Rb2GeSe3 (space group C2/m) | ML-r2SCAN | predicted band gap: 1.90 eV
junction between Pb0.5Ca0.5ZrO3 and PbSnO3 on a (001) SrTiO3 substrate | an ML model of a dielectric-dependent hybrid with spin–orbit coupling (remark: this method failed a lab check) | hole barrier from the first layer into the second: 0.63 eV